Rough figures, taken from calculations and perturbed at random

anatase TiO2, interstitial Ru carrying total charge +2 / approximate r2SCAN / migration barrier (in all three dimensions): 1.49 eV
tetragonal SrTiO3, F(O) diffusing via V(O) in the +3 charge state / approximate HSE06 (remark: The guest and the vacancy have formal charges of one sign, so they may repel, and be kept together only by the definition) / migration barrier (in all three dimensions): 0.5 eV
orthorhombic YF3, S in interstitial configuration, q = +2 / approximate HSE06 / migration barrier (along [0 1 0]): 0.53 eV
BN, P on the N site paired with a N vacancy in charge state +1, zinc-blende / approximate HSE06 / activation energy for migration (in all three dimensions): 7.4 eV
ZnO, Si(i) in charge state +4, wurtzite / approximate r2SCAN / migration barrier (within the (0 0 1) plane): 1.95 eV